As$_{12}$H$_{26}$S$_{2}$ (P-1) was studied in ML-r2SCAN+rVV10, where its volume equals 14.6 Å3/atom.
Fr$_{2}$KFeF$_{6}$ (Fm-3m) was studied in ML-r2SCAN+U shifted to the HSE06 gap, where its estimated offset of the absorption onset above the band gap equals 1.348 eV.
Sr$_{2}$CdSbAs (Cmc2$_{1}$) was studied in ML-r2SCAN+rVV10, where its electron effective mass along c equals 0.234 m_e.
La$_{7}$Y$_{9}$Fe$_{6}$Ni$_{6}$ (P-1) was studied in ML-r2SCAN+rVV10, where its 66 component of the elastic stiffness tensor in Voigt notation equals 21.6 GPa.
BaIrMo$_{3}$ (I4mm) was studied in ML-r2SCAN, where its volume-normalised absorption cross-section of a small spherical particle in water over 700–1350 nm equals 4.15 μm²/μm³.
Na$_{3}$SnMo$_{4}$O$_{13}$ (R-3) was studied in ML-r2SCAN, where its 12 component of the elastic stiffness tensor in Voigt notation equals 79 GPa.
LaIrAl (Imma) was studied in ML-r2SCAN, where its interband ε$_{2}$ at 2 eV equals 17.6.
Within ML-r2SCAN, Al3 Rh2 U1 (P6/mmm) is found to have a solar absorptivity of the opaque material of 42.2 %.
Within ML-r2SCAN, La$_{5}$Y$_{2}$Al$_{4}$ZnCu$_{10}$ (I4/mcm) is found to have an interband ε$_{2}$ at 0.75 eV of 53.
Cr2Ni2Mo2O11 (Fmmm) was studied in ML-HSE06, where its α$_{e}$ equals 26.4 Å³ per formula unit.
Within ML-r2SCAN+rVV10, AgSb$_{2}$SeS$_{3}$ (R-3m) is found to have an estimated E$_{g}$ (with SOC) of 0.00 eV.
Within ML-r2SCAN+rVV10, CaSnS$_{3}$ (Pnma) is found to have a widest gap in the phonon density of states of 0 cm^-1.
Within ML-r2SCAN, Hf2Ge (Pmma) is found to have a mass per unit volume of 12.3 g cm⁻³.
LaNbIn$_{5}$ (P4/mmm) was studied in ML-r2SCAN, where its gravimetric heat capacity at constant volume (298 K) equals 0.212 J/(g K).
Within ML-r2SCAN and r2SCAN+rVV10, As$_{3}$F$_{8}$ (P2$_{1}$/c) is found to have an α$_{e}$ of 13.5 Å³ per formula unit.
Within ML-r2SCAN, against HSE06's band edges, the H interstitial in B$_{4}$C (boron carbide) (Cm) is found to have a distance of the deepest charge transition level from the closer band edge of 1.35 eV.